## Mg₁₂In₁₈Fe₁₅Pt₁₀W₅ [#71]
ML-DFT-r2SCAN results
plasma energy ħω_p: 2.06 eV

## CsSc₅CuO₉ [#119]
ML-DFT-HSE06 results
estimated band gap Eg: 3.47 eV

## Li7Cr2IrRh4 [P-42m]
ML-DFT-r2SCAN results
plasma energy ħω_p: 4.03 eV

## junction between Ca₀.₅Pb₀.₅Zr₀.₂₅Hf₀.₇₅O₃ and SrSnO₃ on a (001) La₀.₅Bi₀.₅Sc₀.₅Lu₀.₅O₃ substrate
an ML model of a dielectric-dependent hybrid + spin-orbit coupling results
remark: this method failed a lab check
valence band discontinuity ΔEv (positive if higher in Ca₀.₅Pb₀.₅Zr₀.₂₅Hf₀.₇₅O₃): 1.62 eV

## glassy (ZrO₂)₀.₇₇₆(La₂O₃)₀.₀₈₈(Lu₂O₃)₀.₀₈₈(HfO₂)₀.₀₄₇
ML-r2SCAN+rVV10 results
remark: a learned potential made the glass
E-modulus: 124 GPa

## ordered Ba₀.₅Ca₀.₅MgNbN₃ [#2]
ML-DFT-r2SCAN results
electronic dielectric permittivity εel (r2SCAN meta-GGA): 5.53

## junction between Zn₀.₃₁₂₅Cd₀.₆₈₇₅Se and In₀.₃₇₅Al₀.₅₆₂₅Ga₀.₀₆₂₅As on a (001) In₀.₄₃₇₅Ga₀.₅₆₂₅As substrate
ML-HSE06 + spin-orbit coupling results
remark: this method failed a lab check
conduction band discontinuity ΔEc (positive if higher in In₀.₃₇₅Al₀.₅₆₂₅Ga₀.₀₆₂₅As): 0.58 eV

## La₃Br₂ClO₃ [#14], O vacancy defect
ML-DFT-HSE06 results
remark: further charges may be stable
transition level ε(0/−) measured from the VBM: 5.13 eV